Calculated results with some random noise added

S_O-O_i in baddeleyite-type hafnium(IV) oxide was studied in approximate DFT-HSE06 (remark: S_O–O_i(+4) has rearranged away from the named sites), where its binding energy of the complex (positive if bound) for (S_O–O_i) (q = +4) formed from S_O (q = +4) + O_i (q = 0) equals 3.71 eV.